Machine-learning estimates for real and hypothetical materials:

| Formula | Symmetry | Functional | Longitudinal sound speed [km/s] |
|---|---|---|---|
| Zn5CuIr2 | I4/mmm, No. 139 | ML-DFT (r2SCAN) | 4.6 |
| Rb2TeS3 | Pnma, No. 62 | ML-r2SCAN+rVV10 | 3.0 |
| F2ZrCu4Si4 | Immm, No. 71 | ML-DFT (r2SCAN) | 6.1 |
| Ni2Al3N | P4132, No. 213 | ML-DFT (r2SCAN) | 7.8 |
| Pt3AsSi2 | P63/mmc, No. 194 | ML-DFT (r2SCAN) | 4.5 |
| LaYB2O6 | P1, No. 1 | ML-DFT (r2SCAN) | 6.4 |
| Ag2SnY3 | P-3m1, No. 164 | ML-DFT (r2SCAN) | 4.0 |
| Sn28La3Sr14Ba3 | P31m, No. 157 | ML-DFT (r2SCAN) | 3.5 |
| POClF4 | Pn-3, No. 201 | ML-r2SCAN+rVV10 | 3.4 |
| Zn5AuPd | P4/mmm, No. 123 | ML-DFT (r2SCAN) | 3.8 |
| MnNi3Zn3O8 | R-3m, No. 166 | ML-r2SCAN+U | 6.8 |
| Mo6Nb2Ti | P-1, No. 2 | ML-DFT (r2SCAN) | 6.1 |